crystal & symmetry & functional & remark & result \\
\hline
amorphous Fe91P6Co3 & - & ML-r2SCAN & a learned potential made the glass & average distance between bonded atoms 2.58 angstrom \\
NiMgY & Cmcm & ML-r2SCAN & - & imaginary part of the interband dielectric function at 1.25 eV 28 \\
Ag₄Cu₂InZn₂Ca₆ & P1 & ML-r2SCAN & - & 66 component of the elastic stiffness tensor in Voigt notation 21 GPa \\
Al₁₀Ni₂Zr & Cmcm & ML-r2SCAN & - & resistivity × MFP, worst axis 22 ×10⁻¹⁶ Ω m² \\
Cr₂V₃Ra₂Se₂O₇F₅ & R3 & ML-r2SCAN+U and HSE06 & - & highest polar LO phonon frequency 827 cm-1 \\
TeMoO5 & P-1 & ML-r2SCAN+U & - & highest phonon frequency ω_max 980 cm-1 \\
Co₂Ca₂P₂N & C2/m & ML-r2SCAN & - & smallest principal plasma frequency 1.5 eV \\
YInB2Se3S3 & Pna21 & ML-HSE06 & - & predicted E_g (with SOC) 2.7 eV \\
SnF₄ (tin(IV) fluoride) & I4₁/a & ML-r2SCAN shifted to the HSE06 gap & - & direct absorption coefficient at 589 nm 0 per μm \\
CuIrCaGe₂ & I4̄m2 & ML-r2SCAN & - & imaginary part of the interband dielectric function at 1.5 eV 13 \\
InYBe₃S₆ & R3̄c & ML-r2SCAN+rVV10 & - & bulk modulus B 73 GPa \\
Ni₆SSe₂ & I4mm & ML-r2SCAN & - & bulk modulus B 115 GPa \\
Co₂In₃Ta₂K₆SbP₄ & Cc & ML-r2SCAN & - & valence-band Fröhlich constant 2.0 \\
SnCu₂ & P4/nmm & ML-r2SCAN & - & N(E_F) with SOC 0.32 per eV per atom \\
GeNBr & Pca2₁ & ML-r2SCAN & - & predicted direct gap E_g^dir 3.0 eV \\
Pd₂SrSb & Pnma & ML-r2SCAN & - & imaginary part of the interband dielectric function at 3 eV 11 \\